compound, space group, method, modulus of elasticity in tension [GPa]
Ag3SeCl, "Pm-3m, No. 221", ML-r2SCAN+rVV10, 28.5
Mn3MgF8, P2, ML-r2SCAN+U, 77
BaAlBi, "C2, No. 5", ML-r2SCAN meta-GGA, 40.9
Au2RuTe3, "P1, No. 1", ML-r2SCAN+rVV10, 57